Machine-learning estimates, not calculations

- Fd3̄m Pd₁₃Te₃(100) covered by Fd3̄m LaPt₂(100): estimated r2SCAN+rVV10 ideal work of separation 3.41 J/m2
- Pt(001)/anti-anatase-type Mo₂N(101) interface: estimated r2SCAN+rVV10 (remark: this method has passed no lab check, and failed one on pairs that react) ideal work of separation 4.01 J/m2
- P6₃/mmc Mo₂GaC(0001) covered by Pm3̄m RuAl(110): estimated r2SCAN+rVV10 ideal work of separation 5.35 J/m2
- P6/mmm SrAg₅(0001) covered by P3̄m1 Ni₂In₃(0001): estimated r2SCAN+rVV10 ideal work of separation 1.92 J/m2
- Fm3̄m SnTe(100) covered by Fm3̄m Ag(111): estimated r2SCAN+rVV10 (remark: this method failed a lab check: work of separation) ideal work of separation 1.07 J/m2
- P6₃/mmc InGaO₃(112̄0) covered by Cmcm BaCu₄S₃(021): estimated r2SCAN+rVV10 ideal work of separation 1.11 J/m2
- P63/mmc Os(10-10) on Cmcm TaB(111): estimated r2SCAN+rVV10 ideal work of separation 5.88 J/m2
- Fd3̄m SrPd₂(100) covered by Cmcm ScGe(010): estimated r2SCAN+rVV10 ideal work of separation 2.33 J/m2
- P4/nmm AgLaOS(102) covered by P2₁/m ZrTe₃(001): estimated r2SCAN+rVV10 (remark: this method failed a lab check: work of separation) ideal work of separation 0.53 J/m2
- Pm-3m ScPd3(110) on P63/mmc Zn(0001): estimated r2SCAN+rVV10 ideal work of separation 3.02 J/m2
- I4/mcm V₅Si₃(100) covered by Pm3̄m MgAu(100): estimated r2SCAN+rVV10 ideal work of separation 3.72 J/m2
- P2₁/c Ca₃WO₆(001) covered by P6₃/mcm Hf₅Si₃(101̄0): estimated r2SCAN+rVV10 (remark: this method failed a lab check: work of separation) ideal work of separation 2.08 J/m2
- Fm3̄m TiN(100) covered by Cmcm YGe(111): estimated r2SCAN+rVV10 ideal work of separation 1.13 J/m2
- Pnma SrZrO₃(001) covered by R3̄c GaF₃(101̄4): estimated r2SCAN+rVV10 ideal work of separation 1.89 J/m2
- P4/mmm FeNi(001) covered by Fm3̄m Pd(111): estimated r2SCAN+rVV10 ideal work of separation 4.79 J/m2
- Ba(110) on N-ended TaN(10−12) (tungsten carbide structure): estimated r2SCAN+rVV10 (remark: this method has passed no lab check, and failed one on pairs that react) ideal work of separation 2.23 J/m2
- P63/mmc Re(10-10) on P63/mmc Ti(10-10): estimated r2SCAN+rVV10 ideal work of separation 5.34 J/m2
- I4/mmm La₂O₂Te(102) covered by P3̄m1 Pr₂O₂Se(011̄1): estimated r2SCAN+rVV10 ideal work of separation 0.84 J/m2
- P4₂/mnm TaO₂(100) covered by I4/mmm Pa(101): estimated r2SCAN+rVV10 ideal work of separation 3.2 J/m2
- I4/mcm Zr₂Ni(101) covered by Im3̄m Na(110): estimated r2SCAN+rVV10 ideal work of separation 1.08 J/m2
- Re(0001)/zircon-type YPO₄(100) interface: estimated r2SCAN+rVV10 (remark: this method failed a lab check: a work of adhesion's change between two substrates) ideal work of separation 0.87 J/m2
- R-3m CdCN2(01-12) on P4/nmm Bi2OS2(001): estimated r2SCAN+rVV10 ideal work of separation 0.41 J/m2
- R3̄m Pt₃Te₄(0001) covered by P3̄1c Ti₆O(0001): estimated r2SCAN+rVV10 ideal work of separation 2.53 J/m2
- Ir(111)/pseudobrookite-type Ta₃N₅(011) interface: estimated r2SCAN+rVV10 (remark: this method failed its lab check) ideal work of separation 1.92 J/m2
- P4̄m2 AlGaAs₂(112) [zincblende (110)] covered by Immm CsS(011): estimated r2SCAN+rVV10 ideal work of separation 0.4 J/m2
- I4̄2m Cu₂CdSnTe₄(101) covered by Fm3̄m LiBr(110): estimated r2SCAN+rVV10 ideal work of separation 0.3 J/m2
- I4̄2d CuBSe₂(101) covered by Fm3̄m Pb(100): estimated r2SCAN+rVV10 (remark: this method failed a lab check: work of separation) ideal work of separation 0.77 J/m2
- P2₁/c La₂SiO₅(101̄) covered by I4/m Ti₅Te₄(100): estimated r2SCAN+rVV10 (remark: this method failed a lab check: work of separation) ideal work of separation 0.6 J/m2
- P4₂/mnm TiO₂(110) covered by Pa3̄ MgSe₂(110): estimated r2SCAN+rVV10 ideal work of separation 1.24 J/m2
- Fm3̄m RbBr(100) covered by P3̄m1 Pd₃P₂S₈(0001): estimated r2SCAN+rVV10 ideal work of separation 0.12 J/m2
- P-421m AgYTe2(001) on P41212 SiO2(001): estimated r2SCAN+rVV10 ideal work of separation 1.56 J/m2
- Pm-3m HoMg(110) on P63/mmc Mg(10-10): estimated r2SCAN+rVV10 ideal work of separation 1.65 J/m2